ML-r2SCAN gives InCuNb<sub>2</sub>O<sub>7</sub>I (P4/mmm, No. 123) an energy of the next same-spin conduction band above the lowest conduction band of 0.33 eV.

ML-r2SCAN gives tetragonal Sr2TbCu2TaO8 (#123) an energy of the next same-spin conduction band above the lowest conduction band of 0.02 eV.

ML-r2SCAN+U predicts that CsNiH<sub>9</sub>C<sub>2</sub>O<sub>10</sub> (P-1, No. 2) has an energy of the next same-spin conduction band above the lowest conduction band of 0.04 eV.

ML-r2SCAN+U+rVV10 predicts that RbNiCoCl<sub>6</sub> (P312, No. 149) has an energy of the next same-spin conduction band above the lowest conduction band of 0.02 eV.

ML-r2SCAN+U predicts that Ca<sub>2</sub>AgNi<sub>2</sub>V<sub>3</sub>O<sub>12</sub> (I4<sub>1</sub>/acd, No. 142) has an energy of the next same-spin conduction band above the lowest conduction band of 0.00 eV.

ML-r2SCAN+rVV10 predicts that C<sub>20</sub>H<sub>18</sub>V (P2<sub>1</sub>/c, No. 14) has an energy of the next same-spin conduction band above the lowest conduction band of 0.01 eV.

ML-r2SCAN+U predicts that Cu<sub>5</sub>Fe<sub>2</sub>O<sub>2</sub>(PO<sub>4</sub>)<sub>4</sub> (C2, No. 5) has an energy of the next same-spin conduction band above the lowest conduction band of 0.03 eV.

ML-r2SCAN+U gives NiMoF<sub>5</sub> (Pma2, No. 28) an energy of the next same-spin conduction band above the lowest conduction band of 0.02 eV.